# Surrogate-model predictions

We ran ML-r2SCAN+rVV10 shifted to the HSE06 gap on Li2BeAl2Zn14O19 (P3) and found that its Abbe value is 25.9. We ran ML-r2SCAN+U shifted to the HSE06 gap on CaIn2CrF6 (Pmmn) and found that its Abbe value is 17.9. When MgGa2Te2S2 (C2, No. 5) is calculated with ML-r2SCAN+rVV10 shifted to the HSE06 gap, the Abbe value is 9.7. When Fr3BeZn2H9 (P1) is calculated with ML-r2SCAN shifted to the HSE06 gap, the Abbe value is 26.3. We ran ML-r2SCAN shifted to the HSE06 gap on K2Cr2ZrS6 (C2/m) and found that its Abbe value is 7.4. We ran ML-r2SCAN shifted to the HSE06 gap on TlBaI3 (Cmcm, No. 63) and found that its Abbe value is 17.4. We ran ML-r2SCAN+U shifted to the HSE06 gap on Sn3ClF5 (P-1, No. 2) and found that its Abbe value is 17.5. When C17H19FN2S (Pc, No. 7) is calculated with ML-r2SCAN+rVV10 shifted to the HSE06 gap, the Abbe value is 23.0.